Formula	Method	Interfacial energy σ [J m-2]
ScPd deposited on ZnSe(001)	ML-r²SCAN	-0.39
NiBi2 deposited on AlN(10-10)	ML-r²SCAN	2.18
PtPb4 on SiGe(001)	ML-r²SCAN	0.59
TiZn3 deposited on Si(001), with Sn segregated at the interface	ML-r²SCAN	0.75
La2Sn5 deposited on Si(110), with B segregated at the interface	ML-r²SCAN	0.71
TiCu2Al deposited on CdTe(001)	ML-r²SCAN	0.85
NiGa deposited on ZnO(10-10)	ML-r²SCAN	1.11
Lu5Si3 on diamond(111)	ML-r²SCAN	3.02
ZrNi3 deposited on 3C-SiC(001)	ML-r²SCAN	1.44
Hf deposited on AlGaAs2(110)	ML-r²SCAN	-0.32
InBi deposited on AlGaN2(000-1)	ML-r²SCAN	1.85
Y2C deposited on SiGe(110)	ML-r²SCAN	-0.66
Hf5Sn3 deposited on Ga2AsSb(001)	ML-r²SCAN	0.05
TaNi3 deposited on InGaAs2(001)	ML-r²SCAN	1.04
CoSi deposited on c-BN(001)	ML-r²SCAN	4.41
Fe3Si deposited on Si(111), with F segregated at the interface	ML-r²SCAN	0.68